amorphous Sr44Si32Sc24 oxide / ML-r2SCAN meta-GGA (remark: a learned potential made the glass) / formation energy per atom (ΔE<sub>f</sub>) -3.31 eV per atom